Estimated by a model fitted to DFT

Q: What does ML-estimated r2SCAN+rVV10 give for a film of Bi₂Se₃ (0001) on GaAs (111)A?
A: The W_sep is 0.35 J/m^2.

Task: estimate the ML-estimated r2SCAN+rVV10 result for a film of TiAlN₂ (001) [rock salt (100)] on ScF₃ (110) (remark: this method failed a lab check: work of separation).
Answer: W_sep 1.19 J/m^2

Q: What does ML-estimated r2SCAN+rVV10 give for a film of MgO (100) on Sr₃P₄ (010)?
A: The W_sep is 0.45 J/m^2.

Q: What does ML-estimated r2SCAN+rVV10 give for a film of CdO (100) on Bi₂O₂S (110)?
A: The W_sep is 0.61 J/m^2.

Q: What does ML-estimated r2SCAN+rVV10 give for a film of HgF₂ (111) on HoN (100)?
A: The W_sep is 2.02 J/m^2.

Q: What does ML-estimated r2SCAN+rVV10 give for Pm-3m SrTiO3(110) on Pnma MoO3(100)?
A: The W_sep is 0.33 J/m^2.

Q: What does ML-estimated r2SCAN+rVV10 give for Ca(001) on OsB2(110) (ruthenium diboride structure) (remark: this method has passed no lab check, and failed one on pairs that react)?
A: The W_sep is 2.53 J/m^2.

Q: What does ML-estimated r2SCAN+rVV10 give for a film of cubic C (100) on InF₃ (10-14)?
A: The W_sep is 1.59 J/m^2.

Task: estimate the ML-estimated r2SCAN+rVV10 result for a film of ScPt (110) on IrO₂ (100).
Answer: W_sep 4.68 J/m^2

Task: estimate the ML-estimated r2SCAN+rVV10 result for a film of HoRh (110) on MoP (10-11).
Answer: W_sep 3.28 J/m^2

Task: estimate the ML-estimated r2SCAN+rVV10 result for a film of Li₂Te (111) on PbBr₂ (001).
Answer: W_sep 0.43 J/m^2

Task: estimate the ML-estimated r2SCAN+rVV10 result for P6/mmm SrAg5(0001) on I4/mmm Bi2O2Se(112) (remark: this method failed a lab check: work of separation).
Answer: W_sep 1.41 J/m^2

Task: estimate the ML-estimated r2SCAN+rVV10 result for a film of Y₂BiO₂ (001) on Mo₃Ga (100).
Answer: W_sep 2.69 J/m^2

Q: What does ML-estimated r2SCAN+rVV10 give for a film of CaSe (100) on KSmS₂ (10-14)?
A: The W_sep is 0.94 J/m^2.

Q: What does ML-estimated r2SCAN+rVV10 give for a film of CaGa₄O₇ (110) on InF₃ (11-20)?
A: The W_sep is 1.95 J/m^2.

Q: What does ML-estimated r2SCAN+rVV10 give for a film of ZrSe₂ (0001) on Nb₂O₅ (001)?
A: The W_sep is 0.21 J/m^2.

Task: estimate the ML-estimated r2SCAN+rVV10 result for a film of TbZn (110) on AgAlS₂ (101) (remark: this method failed a lab check: work of separation).
Answer: W_sep 1.91 J/m^2

Q: What does ML-estimated r2SCAN+rVV10 give for a film of ZrGe₂ (001) on Zn (0001)?
A: The W_sep is 1.48 J/m^2.

Q: What does ML-estimated r2SCAN+rVV10 give for a film of CoGa (110) on TiW (100) [bcc (100)]?
A: The W_sep is 3.79 J/m^2.

Q: What does ML-estimated r2SCAN+rVV10 give for a film of HoTl (110) on Zr₃Ge (100)?
A: The W_sep is 2.65 J/m^2.

Task: estimate the ML-estimated r2SCAN+rVV10 result for P63/mcm Ti5Si3(10-10) on P63/mmc Zr(10-11).
Answer: W_sep 3.9 J/m^2

Task: estimate the ML-estimated r2SCAN+rVV10 result for NiAl (110)/Ti-terminated Ti₅Si₃ (0001) (remark: this method has passed no lab check, and failed one on pairs that react).
Answer: W_sep 2.73 J/m^2

Q: What does ML-estimated r2SCAN+rVV10 give for a film of YCo₅ (0001) on Si₂N₂O (010) (remark: this method failed a lab check: work of separation)?
A: The W_sep is 2.85 J/m^2.

Task: estimate the ML-estimated r2SCAN+rVV10 result for Sc(0001) on B-ended AlB2(0001) (aluminium diboride structure) (remark: this method has passed no lab check, and failed one on pairs that react).
Answer: W_sep 5.02 J/m^2